Estimated by a model fitted to DFT

Q: What does ML-predicted r2SCAN+rVV10 give for rhombohedral NaNO3 (0001) on top of rhombohedral Y6WO12 (10-11)?
A: The W_sep is 0.72 J m⁻².

Q: What does ML-predicted r2SCAN+rVV10 give for R3m MoS2(0001) on I41/a SrMoO4(101)?
A: The W_sep is 0.33 J m⁻².

Task: estimate the ML-predicted r2SCAN+rVV10 result for cubic NaCl (110) on top of orthorhombic CaSO4 (001).
Answer: W_sep 0.33 J m⁻²

Q: What does ML-predicted r2SCAN+rVV10 give for cubic BeS (111)B on top of tetragonal HfSiO4 (100)?
A: The W_sep is 1.19 J m⁻².

Task: estimate the ML-predicted r2SCAN+rVV10 result for R-3m PdCoO2(0001) on Fm-3m Cu(110).
Answer: W_sep 4.15 J m⁻²

Task: estimate the ML-predicted r2SCAN+rVV10 result for Fm-3m BaF2(111) on R-3m TlErS2(0001).
Answer: W_sep 0.2 J m⁻²

Task: estimate the ML-predicted r2SCAN+rVV10 result for tetragonal Ir3Si (001) on top of cubic InTe (111).
Answer: W_sep 2.5 J m⁻²

Q: What does ML-predicted r2SCAN+rVV10 give for Pnnm CuSe2(101) on P63/mmc Pm(0001)?
A: The W_sep is 3.41 J m⁻².

Task: estimate the ML-predicted r2SCAN+rVV10 result for cubic Pt (100) on top of hexagonal Hf (0001).
Answer: W_sep 6.99 J m⁻²

Q: What does ML-predicted r2SCAN+rVV10 give for Pnma PtSi(100) on P4/mmm CuAu(001)?
A: The W_sep is 3.41 J m⁻².

Q: What does ML-predicted r2SCAN+rVV10 give for cubic Pd (100) on top of monoclinic In6S7 (001) (remark: this method failed a lab check: work of separation)?
A: The W_sep is 1.96 J m⁻².

Q: What does ML-predicted r2SCAN+rVV10 give for orthorhombic NiB (110) on top of monoclinic CuAl (001)?
A: The W_sep is 3.28 J m⁻².

Q: What does ML-predicted r2SCAN+rVV10 give for P6/mmm TaB2(10-11) on P4/mbm Mo3B2(201)?
A: The W_sep is 4.4 J m⁻².

Task: estimate the ML-predicted r2SCAN+rVV10 result for monoclinic MoO2 (010) on top of cubic Pt (111).
Answer: W_sep 1.94 J m⁻²

Task: estimate the ML-predicted r2SCAN+rVV10 result for Pbcn W2C(010) on Pm-3m ScAl3(111).
Answer: W_sep 4.07 J m⁻²

Task: estimate the ML-predicted r2SCAN+rVV10 result for Li (110) deposited on scheelite-structured PbWO4 (101) (remark: this method failed a lab check: a work of adhesion's change between two substrates).
Answer: W_sep 1.25 J m⁻²

Q: What does ML-predicted r2SCAN+rVV10 give for rhombohedral PtCoO2 (0001) on top of orthorhombic Ca2Si (011) (remark: this method failed a lab check: work of separation)?
A: The W_sep is 4.13 J m⁻².

Task: estimate the ML-predicted r2SCAN+rVV10 result for Mg (0001) deposited on MnP-structured NiGe (210) (remark: this method has passed no lab check, and failed one on pairs that react).
Answer: W_sep 1.87 J m⁻²

Q: What does ML-predicted r2SCAN+rVV10 give for Os (0001) deposited on rock salt-structured SrO (110) (remark: this method failed a lab check: a work of adhesion's change between two substrates)?
A: The W_sep is 1.28 J m⁻².

Task: estimate the ML-predicted r2SCAN+rVV10 result for cubic Al (100) on top of rhombohedral Mo3Te4 (11-20).
Answer: W_sep 0.72 J m⁻²

Task: estimate the ML-predicted r2SCAN+rVV10 result for Fm-3m Cs2SnCl6(110) on R-3m LaSb5O12(10-14).
Answer: W_sep 0.33 J m⁻²

Task: estimate the ML-predicted r2SCAN+rVV10 result for I4/mmm Y2BiO2(001) on P212121 ZnO2H2(001) (remark: this method failed a lab check: work of separation).
Answer: W_sep 2.01 J m⁻²

Task: estimate the ML-predicted r2SCAN+rVV10 result for cubic Rh (100) on top of monoclinic ZnAs2 (100) (remark: this method failed a lab check: work of separation).
Answer: W_sep 2.33 J m⁻²

Task: estimate the ML-predicted r2SCAN+rVV10 result for cubic HoMg (100) on top of cubic BeS (110) (remark: this method failed a lab check: work of separation).
Answer: W_sep 1.38 J m⁻²

Q: What does ML-predicted r2SCAN+rVV10 give for hexagonal TiB2 (0001) on top of orthorhombic MoO3 (100) (remark: this method failed a lab check: work of separation)?
A: The W_sep is 4.8 J m⁻².

Q: What does ML-predicted r2SCAN+rVV10 give for Fm-3m LaMg3(111) on Cmcm VB(001)?
A: The W_sep is 2.75 J m⁻².

Q: What does ML-predicted r2SCAN+rVV10 give for cubic Al (100) on top of hexagonal TaSi2 (10-11)?
A: The W_sep is 2.66 J m⁻².

Task: estimate the ML-predicted r2SCAN+rVV10 result for tetragonal Ta3B2 (110) on top of cubic Nb3Pt (110).
Answer: W_sep 5.38 J m⁻²

Q: What does ML-predicted r2SCAN+rVV10 give for tetragonal Mg2NF (001) on top of rhombohedral LaCuO2 (01-12)?
A: The W_sep is 0.96 J m⁻².

Q: What does ML-predicted r2SCAN+rVV10 give for tetragonal Zr2Si (101) on top of cubic RuAl (100)?
A: The W_sep is 5.1 J m⁻².

Task: estimate the ML-predicted r2SCAN+rVV10 result for P-6m2 MoP(10-11) on R-3m CaCN2(01-12) (remark: this method failed a lab check: work of separation).
Answer: W_sep 0.95 J m⁻²

Q: What does ML-predicted r2SCAN+rVV10 give for Pm-3m FeCo(110) on Pmc21 AlGaN2(100) [wurtzite (11-20)] (remark: this method failed a lab check: work of separation)?
A: The W_sep is 2.19 J m⁻².